formula	space group	theory	result
hexagonal La3NiS7Sc	P6_3	ML-r2SCAN and HSE06	highest transverse thin-film piezoelectric coefficient e31,f 0.82 C/m2
monoclinic Ca9Cd2Cu6Mg2Ni4	C2/m	ML-DFT (r2SCAN)	average sound velocity 2.47 km/s